kasolite (PbUSiO$_6$·H$_2$O) | ML-r2SCAN meta-GGA | conduction-band effective mass 31 m_0